Estimates, from a fitted model

# ML-estimated Young modulus [GPa]; ML-estimated Debye temperature [K]; ML-estimated shear modulus [gigapascals]
C0.96Ho0.05Zr0.95 380 678 160
La2Co15.81Ti1.19 140 335 50
Bi3Ti2 80 187 30
TiPr2Li2SiC2O12 110 461 44
Hf2RhC2 280 398 110
Mo2C0.91Ga0.09 340 523 130
tetragonal Ru5Si2 (P41212) 280 414 100
Ni0.88Cu0.12 210 447 79
Na22C17NO (P-1) 31 319 13
HfBaSe3 72 213 29
S4SiZr 62 319 25
SiNi4 220 415 78
rhombohedral Ta0.09Fe0.91 (R-3m) 230 417 90